Estimates for ideal, clean interfaces

a film of hexagonal NbN(10-10) on rock-salt TbAs(100) was studied in estimated r2SCAN+rVV10, where its work of separation equals 1.35 J m-2.
Pm-3m Cu3Au(111) on P213 CoSi(110) was studied in estimated r2SCAN+rVV10, where its work of separation equals 2.79 J m-2.
a film of β-Ta2N(11-2-1) on tetragonal TiSb2(110) was studied in estimated r2SCAN+rVV10, where its work of separation equals 2.68 J m-2.
Within estimated r2SCAN+rVV10, Pm-3m TiRe(111) on Pm-3n Nb3Au(100) is found to have a work of separation of 5.66 J m-2.
Within estimated r2SCAN+rVV10, Fddd TiGe2(111) on I4/m Zr5Te4(110) is found to have a work of separation of 1.08 J m-2.
Within estimated r2SCAN+rVV10, a film of tetragonal CuAu(001) on defect chalcopyrite ZnIn2Se4(100) (remark: this method failed a lab check: work of separation) is found to have a work of separation of 1.45 J m-2.
a film of cuprite Cu2O(110) on monoclinic TiS3(001) was studied in estimated r2SCAN+rVV10, where its work of separation equals 0.93 J m-2.
Fm-3m VH2(111) on Fm-3m TbTe(100) was studied in estimated r2SCAN+rVV10, where its work of separation equals 1.13 J m-2.
Fm-3m YSb(100) on R-3m AgScO2(01-12) was studied in estimated r2SCAN+rVV10 (remark: this method failed a lab check: work of separation), where its work of separation equals 1.15 J m-2.
Within estimated r2SCAN+rVV10, a film of fcc Pt(111) on orthorhombic LiC(101) (remark: this method failed a lab check: work of separation) is found to have a work of separation of 1.85 J m-2.
Within estimated r2SCAN+rVV10, P-31m Ta2N(10-10) on Pca21 HfO2(100) (remark: this method failed a lab check: work of separation) is found to have a work of separation of 3.26 J m-2.
Within estimated r2SCAN+rVV10, Be(0001) bonded to Ta2O5(100) (remark: this method failed a lab check: a work of adhesion's change between two substrates) is found to have a work of separation of 0.81 J m-2.
P6/mmm YGa2(11-20) on Cmcm ZrSi2(010) was studied in estimated r2SCAN+rVV10, where its work of separation equals 2.84 J m-2.
a film of tetragonal CoPt(101) on CsCl-type ThTe(111) was studied in estimated r2SCAN+rVV10, where its work of separation equals 3.47 J m-2.
a film of tetragonal Ca2ZnN2(001) on tetragonal CaMoO4(001) was studied in estimated r2SCAN+rVV10, where its work of separation equals 0.96 J m-2.
a film of cubic ZrN(100) on orthorhombic BiInO3(100) was studied in estimated r2SCAN+rVV10 (remark: this method failed a lab check: work of separation), where its work of separation equals 2.45 J m-2.